Surrogate-model predictions for possibly hypothetical materials (not calculations)

MnF4 (#136) was studied in ML-r2SCAN+U+rVV10 shifted to the HSE06 gap, where its refractive index at 589 nm equals 1.8.

Within ML-r2SCAN+rVV10 shifted to the HSE06 gap, C13H24ClNO (#2) is found to have a refractive index at 589 nm of 1.7.

Zn3In2F8 (C2/m) was studied in ML-r2SCAN+rVV10 shifted to the HSE06 gap, where its refractive index at 589 nm equals 1.8.

C6H11ClNO2Rh (#2) was studied in ML-r2SCAN+rVV10 shifted to the HSE06 gap, where its refractive index at 589 nm equals 1.8.

RbCeF4 (#62) was studied in ML-r2SCAN+U shifted to the HSE06 gap, where its refractive index at 589 nm equals 1.5.

Within ML-r2SCAN+rVV10 shifted to the HSE06 gap, C14H11PrN2O11 (P-1) is found to have a refractive index at 589 nm of 1.8.

Fr2Li2RuO4 (#12) was studied in ML-r2SCAN shifted to the HSE06 gap, where its refractive index at 589 nm equals 2.3.

Zn2SnGeN4 (Pc) was studied in ML-r2SCAN shifted to the HSE06 gap, where its refractive index at 589 nm equals 2.5.

Within ML-r2SCAN shifted to the HSE06 gap, Ca3LaTi2Si3O14F (P-1) is found to have a refractive index at 589 nm of 1.9.

Within ML-r2SCAN shifted to the HSE06 gap, BaTl2Cu6Si3S12 (#121) is found to have a refractive index at 589 nm of 2.8.

C8H15Br3N2O4 (P21) was studied in ML-r2SCAN+rVV10 shifted to the HSE06 gap, where its refractive index at 589 nm equals 1.7.

Within ML-r2SCAN shifted to the HSE06 gap + SOC, Rb2Gd3TlF12 (#12) is found to have a refractive index at 589 nm of 1.6.